Estimated by a model fitted to DFT

* monoclinic HfO2 [P21/c], N on O's site next to a vacancy of O: ML-predicted HSE06 binding energy (positive if they attract) (N_O(+2) + v_O(+2) → N_O–v_O(+4)) -0.38 eV
* 4H-SiC [P63mc, No. 186], substitutional Ge impurity at the Si site complexed with a substitutional Au impurity at the Si site (Ge_Si–Au_Si): surrogate HSE06 binding energy (positive if they attract) (Au_Si(0) + Ge_Si(0) → Au_Si–Ge_Si(0)) -0.04 eV
* alpha-Al2O3 [R-3c, No. 167], substitutional C impurity at the O site complexed with a substitutional Br impurity at the O site (C_O–Br_O): surrogate HSE06 binding energy (positive if they attract) (Br_O(+1) + C_O(+2) → Br_O–C_O(+3)) 0.23 eV